- Y$_2$Ni$_2$Sn in #71: ML-r²SCAN plasma frequency 3.58 eV